Machine-learning estimates, not calculations

## silicon, Al_Si-Y_Si complex
ML-HSE06 results
binding energy (Fermi level at the valence band's top): 1.4 eV

## hexagonal La2O3 in P-3m1, Ba on the La site paired with an In_La substitution
ML-HSE06 results
reaction energy gain for Ba_La(-1) + In_La(0) → Ba_La–In_La(-1): 0.24 eV

## m-HfO2, nearest-neighbour pair of an interstitial F atom and an interstitial Li atom
ML-estimated HSE06 results
binding energy (positive if they attract) (F_i(-1) + Li_i(-1) → F_i–Li_i(-2)): 0.16 eV

## α-quartz SiO2 in P3221, P occupying one O site with P substituting for Si as its nearest neighbour
ML-HSE06 results
binding energy associated with P_O(-1) + P_Si(-1) → P_O–P_Si(-2): 0.76 eV

## beta-Ga2O3, scandium at a gallium site next to scandium on the gallium site
ML-predicted HSE06 results
Fermi-level-dependent binding energy at the conduction band's bottom: 0.06 eV

## monoclinic ZrO2, complex of an In_Zr substitution and a hydrogen interstitial
surrogate HSE06 results
binding energy of the complex formed via In_Zr(-1) + H_i(-1) → In_Zr–H_i(-2): -0.08 eV

## α-Al2O3, 1NN complex of Fe on the Al sublattice with substitutional Ag on the Al site
ML-HSE06 results
binding energy (positive if they attract) (Ag_Al(-2) + Fe_Al(0) → Ag_Al–Fe_Al(-2)): 0.3 eV

## wurtzite AlN in P63mc, first-neighbour pair formed by interstitial N and Ca substituting for Al
ML-HSE06 results
fixed-charge binding energy (q = -1): 0.52 eV